Values estimated by a neural network:

With ML-r2SCAN meta-GGA, we obtain for CrVMnGeP2 in Pmmn a states at the Fermi level of 0.403 per eV per atom.
Calculations on Ca5Mn5O14 in Pmmm with ML-r2SCAN+U yield a states at the Fermi level of 0.076 per eV per atom.
With ML-r2SCAN meta-GGA, we obtain for Sc6CuMg5 in Cmmm a states at the Fermi level of 0.83 per eV per atom.
Calculations on SnZn2Te4 in P-42m with ML-r2SCAN+rVV10 yield a states at the Fermi level of 0.0238 per eV per atom.
With ML-r2SCAN meta-GGA, we obtain for Ni2ScZrSi2 in P-3m1 a states at the Fermi level of 0.404 per eV per atom.
With ML-r2SCAN+rVV10, we obtain for CoInPo2Te3 in Cmmm a states at the Fermi level of 0.326 per eV per atom.
Calculations on Zn6GaAg in P4/mmm with ML-r2SCAN meta-GGA yield a states at the Fermi level of 0.275 per eV per atom.
Calculations on MgMn3N in Pm-3m with ML-r2SCAN meta-GGA yield a states at the Fermi level of 0.388 per eV per atom.
With ML-r2SCAN meta-GGA, we obtain for Sn2AlPtSr in P4/nmm a states at the Fermi level of 0.306 per eV per atom.
With ML-r2SCAN meta-GGA, we obtain for MgZr5P6 in C2/m a states at the Fermi level of 0.377 per eV per atom.
With ML-r2SCAN meta-GGA, we obtain for Mg2CuGa in Fm-3m a states at the Fermi level of 0.286 per eV per atom.
Calculations on Zr3Rh4Y in R-3m with ML-r2SCAN meta-GGA yield a states at the Fermi level of 0.556 per eV per atom.
With ML-r2SCAN meta-GGA, we obtain for NiCoGe in Imm2 a states at the Fermi level of 0.492 per eV per atom.
Calculations on Ga4RhY in P4/mmm with ML-r2SCAN meta-GGA yield a states at the Fermi level of 0.344 per eV per atom.
With ML-r2SCAN meta-GGA, we obtain for In3Rh2Ru3 in P-62m a states at the Fermi level of 0.687 per eV per atom.
Calculations on AuBi3Zn3Mg4 in P-3 with ML-r2SCAN meta-GGA yield a states at the Fermi level of 0.225 per eV per atom.